Estimates, from a fitted model

For each compound: ML-estimated volume per atom [Å^3]; ML-estimated indentation hardness [GPa]
CdCl11NaZr2 is 27.0 1.3
KMnH2ClO5 is 13.31 1.4
Al3GaZr5 [P63/mcm] is 19.75 7.5
Ca3Ta2CoO9 is 11.99 9
B5Li3O8Te is 11.59 5.1
EuH5C3SO6 is 10.75 2.4
ILaO9P2 is 14.09 4.6
BaC19S2BrO4F4 is 14.96 2.8
LaSi4Ir4 is 16.21 12
C0.996Ta0.3Ti0.7 is 10.58 31
Cs0.1Rb0.9Mg13 is 26.4 1.4
Fe1.926P0.043V0.0013O3 [R-3c] is 10.13 8
Al2Co2O26Rb6Si9 is 14.89 6.8
BCl2F4Na2S4Sr4 is 20.8 2.2
Tl5Sn3I11 is 40.2 0.36
ZnCr(PO4)2 is 11.11 9